These calculated values have been blurred a little, so none is exact

With approximate HSE06, we obtain for P on the S sublattice and C at a site normally held by S side by side in bulk 2H-MoS2 a binding energy of the pair in charge state -1 of 0.79 eV.
With approximate HSE06, we obtain for the Ge_Si-V_Si complex in 4H-SiC (space group P63mc) (remark: Ge_Si–v_Si can rearrange into a lower defect; v_Si can rearrange into a lower defect) a fixed-charge binding energy for Ge_Si(0) + v_Si(-1) → Ge_Si–v_Si(-1) of 0.23 eV.
Calculations on the F interstitial next to the Cd-on-Ga substitution in wurtzite GaN (space group P63mc) with approximate HSE06 (remark: Cd_Ga–F_i can rearrange into a lower defect; F_i can rearrange into a lower defect) yield a binding energy of the pair in charge state 0 of 0.73 eV.
Calculations on the Ti_Zr-V_O complex in m-ZrO2 with approximate HSE06 yield a binding energy at E_F = the conduction band's bottom of -0.07 eV.
Calculations on a nearest-neighbor pair of a missing W atom and Re replacing a W atom in bulk 2H-WSe2 with approximate HSE06 (remark: the donor level of Re_W is probably too deep) yield a binding energy of the pair in charge state -1 of 1.32 eV.
Calculations on the N_O-Sr_Hf complex in monoclinic HfO2 with approximate HSE06 (remark: the host may rearrange around N_O–Sr_Hf(+4); N_O–Sr_Hf(+4) may not be converged; the host may rearrange around Sr_Hf(0)) yield an energy released by the reaction N_O(+4) + Sr_Hf(0) → N_O–Sr_Hf(+4) of 1.97 eV.
Calculations on a nearest-neighbor pair of a P atom occupying a C site and a Be_C substitution in C (space group Fd-3m) with approximate HSE06 yield a binding energy with the Fermi level at the valence band's top of 1.96 eV.
Calculations on the nearest-neighbour configuration of Li on the Zn sublattice and the Se vacancy in zinc-blende ZnSe with approximate HSE06 yield a Fermi-level-dependent binding energy at the valence band's top of 0.85 eV.
With approximate HSE06, we obtain for the Ga_Si-Sn_Si complex in diamond cubic Si (remark: Ga_Si–Sn_Si(+1) may not be converged) a binding energy associated with Ga_Si(-1) + Sn_Si(0) + 2 h⁺ → Ga_Si–Sn_Si(+1) of 0.33 eV.
Calculations on a nearest-neighbor pair of a Ti_Ga substitution and substitutional In on the Ga sublattice in β-Ga2O3 with approximate HSE06 yield a binding energy at E_F = the conduction band's bottom of -0.27 eV.
Calculations on substitutional In on the Ga sublattice beside C on the As site in zinc-blende GaAs (space group F-43m) with approximate HSE06 yield a complex binding energy for total charge -1 of 0.16 eV.
Calculations on one H atom in an interstitial position and the O_N substitutional defect on neighbouring sites in orthorhombic Si2N2O with approximate HSE06 (remark: the host may rearrange around O_N–H_i(-2); some electrons of O_N(-3) may be the host's own) yield a binding energy (positive if they attract) (Fermi level at the conduction band's bottom) of -0.55 eV.
Calculations on P on Si's site next to interstitial H in β-Si3N4 with approximate HSE06 yield a pair binding energy at total charge -2 of 0.84 eV.
Calculations on substitutional B on the Al site and Ca occupying one Al site side by side in 2H-AlN with approximate HSE06 yield a pair binding energy (B_Al(+1) + Ca_Al(0) → B_Al–Ca_Al(+1)) of 0.88 eV.
With approximate HSE06, we obtain for O on F's site next to a vacancy of F in fluorite CaF2 a binding energy evaluated at mid-gap of 0.72 eV.
Calculations on a Mg_Al substitution next to N on the O site in rhombohedral LaAlO3 with approximate HSE06 yield an energy lowering upon pairing, Mg_Al(-1) + N_O(0) → Mg_Al–N_O(-1) of -0.19 eV.